La2CuNiBIr (Pm); ML-r2SCAN meta-GGA; states at the Fermi level: 0.564 per eV per atom
Sn3U(VO4)6 (R3), at 300 K; ML-r2SCAN meta-GGA; isochoric heat capacity: 1.87 MJ/(m³ K)
Hf5Ru4Zn (P4/mmm); ML-r2SCAN meta-GGA; hydrostatic bulk modulus: 187 GPa
Fe5CP2 (Pbam); ML-r2SCAN+rVV10; magnetisation: 0.051 T
LaMg2Sc2Pd2Au16 (P1); ML-r2SCAN meta-GGA; resistivity times mean free path along best axis: 15.7 ×10⁻¹⁶ Ω m²
Y3Zn3Al8 (Immm); ML-r2SCAN meta-GGA; cohesive energy: 3.61 eV/atom
La3Si6N11 (P4bm); ML-r2SCAN meta-GGA; elastic constant (C13): 78 GPa
NaNbF6 (Fm-3m), at 300 K; ML-r2SCAN meta-GGA; tunnelling percent of conductivity: 28.5